Estimates for ideal, clean interfaces

Calculations on LaNi₂ (100) deposited on Sr (101̄0) with ML-estimated r2SCAN+rVV10 yield a work of separation of 1.52 J/m².
With ML-estimated r2SCAN+rVV10, we obtain for LaMg₂ (111) deposited on FeSn (101̄0) a work of separation of 2.25 J/m².